Approximate values from a learned model (not simulated directly).

At the ML-DFT-r2SCAN level, a-Si<sub>0.69</sub>Y<sub>0.31</sub>O<sub>0.57</sub>N<sub>0.85</sub> (remark: a learned potential made the glass) shows a static dielectric constant of 11.8.
According to ML-DFT-r2SCAN, tetragonal Ti<sub>5</sub>BaN<sub>6</sub> (P4/nmm) has an estimated band gap of 0.00 eV.
At the ML-DFT-r2SCAN level, a dilute Si solute in copper (Cu) shows a heat of solution from its element of -0.22 eV.
According to ML-r²SCAN+rVV10, triclinic C<sub>14</sub>H<sub>20</sub>FeN<sub>18</sub>S<sub>2</sub> (P-1) has an electron effective mass of 10.7 electron masses.